Values estimated by a neural network for materials that may not exist

When Rb7Fe7P2S7O9 (P321) is calculated with ML-r²SCAN+U, the hole mass is 13.0 m_e.

When Ca2LaAgTe4 (P2/m) is calculated with ML-r²SCAN+rVV10, the hole mass is 0.59 m_e.

When Pd2BrF3 (R3m) is calculated with ML-r2SCAN meta-GGA, the hole mass is 2.02 m_e.

When CaMoF5 (C2/c) is calculated with ML-r²SCAN+U, the hole mass is 11.8 m_e.

We ran ML-r2SCAN meta-GGA on NaTlBaO3 (Pmn21) and found that its hole mass is 2.54 m_e.

When LiNO3 (R-3c) is calculated with ML-r2SCAN meta-GGA, the hole mass is 4.4 m_e.

We ran ML-r²SCAN+rVV10 on LiGeSbTe3 (R3m) and found that its hole mass is 0.37 m_e.

We ran ML-r2SCAN meta-GGA on La2N2Te (C2/c) and found that its hole mass is 0.79 m_e.

We ran ML-r²SCAN+rVV10 on Ca2GeTe3 (P-3m1) and found that its hole mass is 0.71 m_e.

When KTl4Tc2I10Br4 (P21/m) is calculated with ML-r²SCAN+rVV10, the hole mass is 1.35 m_e.

When Ra3H24C8S11 (P-1) is calculated with ML-r2SCAN meta-GGA, the hole mass is 8.5 m_e.

We ran ML-r2SCAN meta-GGA on K2Zr2CdSe4O18 (P-1) and found that its hole mass is 12.2 m_e.